Note: every value here is a machine-learned estimate of the named method's result; none was calculated or measured. Some random noise has been added.

The surrogate HSE06 number for the attachment energy (one extra neutral interstitial joining a neutral cluster, positive if bound) of the defect in germanium made by adding the Nb_i defect to the dopant-decorated vacancy SV is about 2.64 eV.
We report the surrogate r2SCAN segregation energy (best interface site versus semiconductor bulk, negative values favour pile-up) for S occupying one Si site at the interface of TiNi2Ga (relaxed from COD 1522461) on Si(001) (remark: an idealized interface) as -1.8 eV.
The surrogate HSE06 result for the neutral binding energy (referenced to the two isolated neutral defects, positive if pairing is favoured) of a complex of substitutional Ta and the Ta_Si substitutional defect at nearest-neighbour separation in Si is about 2.36 eV.
The surrogate HSE06 value of the overall binding energy for a single SN3V defect in Si (Fd-3m) (remark: all defects neutral) is 10.6 eV.
The table lists the surrogate r2SCAN+rVV10 relaxed work of separation (cost per unit area of detaching the film, with the impurity on the more favourable face) for Ag(111) bonded to SrO-ended cubic perovskite-type SrTiO3(001) with an amount of F equivalent to 0.58 ML in between (remark: this method failed a lab check: a work of adhesion's change between two substrates) as 1.7 J/m2.
